Rough figures, taken from calculations and perturbed at random

Calculations on Mg on Sc's site next to N on O's site in cubic Sc2O3 in Ia-3 with approximate HSE06 yield a binding energy (energy cost of separating the pair) for (Mg_Sc–N_O)• from Mg_Sc′ + N_O•• of 0.51 eV.

With approximate HSE06, we obtain for a complex of a substitutional tellurium atom and a substitutional boron atom in c-Si a binding energy (energy cost of separating the pair) for (B_Si–Te_Si)• from B_Si′ + Te_Si•• of 1.44 eV.

Calculations on a complex of a magnesium atom occupying an aluminum lattice site and a magnesium atom occupying an aluminum lattice site in wurtzite AlN with approximate HSE06 yield a binding energy (energy cost of separating the pair) for Fermi level in the middle of the gap of -0.44 eV.

With approximate HSE06, we obtain for C on O's site next to Zr on Al's site in alpha-Al2O3 in R-3c (remark: C_O–Zr_Al(+7) has rearranged away from the named sites; C_O–Zr_Al(+7) may not be converged; the host may rearrange around C_O–Zr_Al(+7); C_O(+6) may not be converged) a binding energy (energy cost of separating the pair) for (C_O–Zr_Al)••••••• from C_O•••••• + Zr_Al• of -2.98 eV.

Calculations on a complex of a fluorine atom occupying an oxygen lattice site and a fluorine atom occupying an oxygen lattice site in low quartz (SiO2) with approximate HSE06 (remark: the host may rearrange around F_O(0)) yield a binding energy (energy cost of separating the pair) for neutral defects of 3.89 eV.

With approximate HSE06, we obtain for a complex of a titanium atom occupying a hafnium lattice site and a barium atom occupying a hafnium lattice site in monoclinic HfO2 in #14 (remark: the host may rearrange around Ba_Hf–Ti_Hf(0); the host may rearrange around Ba_Hf(0)) a binding energy (energy cost of separating the pair) for neutral defects of 1.04 eV.

Calculations on a complex of an oxygen self-interstitial and antisite gallium on the zinc sublattice in monoclinic indium gallium zinc oxide InGaZnO4 in #10 (alloy with ordered site occupancy) with approximate HSE06 yield a binding energy (energy cost of separating the pair) for (Ga_Zn–O_i)′ from Ga_Zn• + O_i′′ of 1.16 eV.

With approximate HSE06, we obtain for a complex of a fluorine self-interstitial and a lanthanum atom occupying a calcium lattice site in fluorite CaF2 a binding energy (energy cost of separating the pair) for (La_Ca–F_i)• from La_Ca• + F_i× of 0.07 eV.

With approximate HSE06, we obtain for a complex of a nitrogen atom occupying an oxygen lattice site and a boron atom occupying a silicon lattice site in tetragonal HfSiO4 in #141 (remark: B_Si–N_O(+4) has rearranged away from the named sites) a binding energy (energy cost of separating the pair) for (B_Si–N_O)•••• from B_Si× + N_O•••• of 5.02 eV.

Calculations on a complex of a silicon monovacancy and an oxygen atom occupying a nitrogen lattice site in beta-Si3N4 with approximate HSE06 (remark: O_N–v_Si can rearrange into a lower defect; v_Si(-4) may not be converged; v_Si can rearrange into a lower defect) yield a binding energy (energy cost of separating the pair) for (O_N–V_Si)′′′ from O_N• + V_Si′′′′ of 5.16 eV.

With approximate HSE06, we obtain for a complex of a carbon monovacancy and an oxygen atom occupying a carbon lattice site in 4H-SiC in #186 a binding energy (energy cost of separating the pair) for (O_C–V_C)′ from O_C× + V_C′ of 2.82 eV.

Calculations on a complex of a nitrogen atom occupying an oxygen lattice site and a carbon atom occupying an oxygen lattice site in bixbyite In2O3 with approximate HSE06 yield a binding energy (energy cost of separating the pair) for neutral defects of 3.45 eV.